Machine-learning estimates, not calculations

## P2_13 CoSi(111)/P-3m1 ZrS2(0001) interface
ML-estimated r2SCAN+rVV10 results
remark: this method failed a lab check: work of separation
work of separation: 1.8 J/m²

## P4/mmm FePt(001) on Fm-3m LaS(100)
ML-estimated r2SCAN+rVV10 results
work of separation: 1.9 J/m²

## Fm-3m VH2(110)/F-43m InAs(110) interface
ML-estimated r2SCAN+rVV10 results
remark: this method failed a lab check: work of separation
work of separation: 1.3 J/m²

## P63/mmc Os(0001) on I4/mmm Ba2ZnN2(110)
ML-estimated r2SCAN+rVV10 results
remark: this method failed a lab check: work of separation
work of separation: 2.2 J/m²

## film of Zr(0001) on B-terminated MgB2(0001)
ML-estimated r2SCAN+rVV10 results
remark: this method has passed no lab check, and failed one on pairs that react
work of separation: 7.6 J/m²

## Cmc2_1 Rb2Se3(110)/I4/mmm Ca4As2O(101) interface
ML-estimated r2SCAN+rVV10 results
work of separation: 0.8 J/m²

## Pnma IrGe(001) on Fm-3m TiN(100)
ML-estimated r2SCAN+rVV10 results
work of separation: 1.6 J/m²

## P6_3/mmc Ti(0001)/Fd-3m La2Zr2O7(110) interface
ML-estimated r2SCAN+rVV10 results
remark: this method failed a lab check: work of separation
work of separation: 1.6 J/m²

## Fm-3m Mg2Sn(110)/Fddd Sc2Te3(001) interface
ML-estimated r2SCAN+rVV10 results
work of separation: 0.6 J/m²

## Cmcm CaAg(010)/Fm-3m Rh2P(111) interface
ML-estimated r2SCAN+rVV10 results
work of separation: 2.1 J/m²

## I-42d SiO2(100)/Pna2_1 CdP2(100) interface
ML-estimated r2SCAN+rVV10 results
work of separation: 1.3 J/m²

## R-3m AgScO2(01-12)/F-43m GaN(110) interface
ML-estimated r2SCAN+rVV10 results
work of separation: 1.7 J/m²

## R-3c PrAlO3(01-12)/Pnma Ba3GeO(010) interface
ML-estimated r2SCAN+rVV10 results
work of separation: 1.9 J/m²

## Pnma CoB(210)/Pm-3m SrTiO3(100) interface
ML-estimated r2SCAN+rVV10 results
remark: this method failed a lab check: work of separation
work of separation: 1.5 J/m²

## Fm-3m Au(110) on C2/c GdNbO4(110)
ML-estimated r2SCAN+rVV10 results
remark: this method failed a lab check: work of separation
work of separation: 0.9 J/m²

## Fm-3m ScSb(100)/Im-3 IrAs3(100) interface
ML-estimated r2SCAN+rVV10 results
remark: this method failed a lab check: work of separation
work of separation: 1.1 J/m²

## Pmn2_1 WTe2(001)/P4_2/mnm MoO2(100) interface
ML-estimated r2SCAN+rVV10 results
work of separation: 0.3 J/m²

## I4/mmm Bi2O2Se(112)/F-43m BP(111)B interface
ML-estimated r2SCAN+rVV10 results
work of separation: 1.5 J/m²

## P63/m Sr3GaN3(0001) on Fm-3m CeO2(111)
ML-estimated r2SCAN+rVV10 results
work of separation: 1.1 J/m²

## film of Pt(111) on Sr2TiO4(001)
ML-estimated r2SCAN+rVV10 results
remark: this method failed a lab check: a work of adhesion's change between two substrates
work of separation: 1.2 J/m²

## I4_1/amd Mo2N(100)/Pm-3m CuAu3(110) interface
ML-estimated r2SCAN+rVV10 results
work of separation: 2.8 J/m²

## film of Ni(001) on Ti-terminated Ti2AlC(0001)
ML-estimated r2SCAN+rVV10 results
remark: this method has passed no lab check, and failed one on pairs that react
work of separation: 5.3 J/m²

## I4/mmm WSi2(001)/Pm-3m MgPd(111) interface
ML-estimated r2SCAN+rVV10 results
work of separation: 3.4 J/m²

## film of Pd(111) on Y-terminated YB2(0001)
ML-estimated r2SCAN+rVV10 results
remark: this method has passed no lab check, and failed one on pairs that react
work of separation: 4.4 J/m²